Surrogate-model predictions

antiperovskite Na₃OCl(110) with a trigonal Ni₂In₃(01-11) overlayer
functional: ML-r2SCAN+rVV10
remark: this method failed a lab check: work of separation
interface separation energy: 0.95 J m⁻²

orthorhombic MgTe₂O₅(001) with a cubic CoSi(110) overlayer
functional: ML-r2SCAN+rVV10
remark: this method failed a lab check: work of separation
interface separation energy: 0.95 J m⁻²

tetragonal Ga₂Te₅(100) with a cubic GaP(111)A overlayer
functional: ML-r2SCAN+rVV10
interface separation energy: 1.04 J m⁻²

I4/mmm Pr2O2Te(103) on F-43m AlAs(110)
functional: ML-r2SCAN+rVV10
interface separation energy: 0.89 J m⁻²

cubic PbS(100) with a cubic KMgF₃(100) overlayer
functional: ML-r2SCAN+rVV10
interface separation energy: 0.41 J m⁻²

orthorhombic Ca₂SnO₄(010) with a cubic ScAs(100) overlayer
functional: ML-r2SCAN+rVV10
remark: this method failed a lab check: work of separation
interface separation energy: 1.37 J m⁻²

Fd-3m LaPt2(111) on Fm-3m DyH2(111)
functional: ML-r2SCAN+rVV10
interface separation energy: 1.84 J m⁻²

cubic K₂PdCl₆(100) with a cubic RhSi(100) overlayer
functional: ML-r2SCAN+rVV10
remark: this method failed a lab check: work of separation
interface separation energy: 0.96 J m⁻²

rhombohedral Al₂O₃(0001) with a β-PbF₂(111) overlayer
functional: ML-r2SCAN+rVV10
interface separation energy: 1.5 J m⁻²

cubic CdSe(110) with an orthorhombic In₄Te₃(010) overlayer
functional: ML-r2SCAN+rVV10
interface separation energy: 0.37 J m⁻²

tetragonal CuInSe₂(110) with a rhombohedral LiPb(11-20) overlayer
functional: ML-r2SCAN+rVV10
remark: this method failed a lab check: work of separation
interface separation energy: 0.71 J m⁻²

Hf(0001)/orthorhombic perovskite-type YAlO₃(001) interface
functional: ML-r2SCAN+rVV10
remark: this method failed a lab check: a work of adhesion's change between two substrates
work of interfacial separation per unit area: 2.44 J m⁻²